Learned estimates of DFT results for materials that may not exist (not first-principles results):

ML-r2SCAN run on NiTiGe2 (space group Pmn21) finished: CIELAB lightness L* = 78
ML-r2SCAN run on intermetallic Zr3Ru2Pt (space group P4/mmm, No. 123) finished: CIELAB lightness L* = 75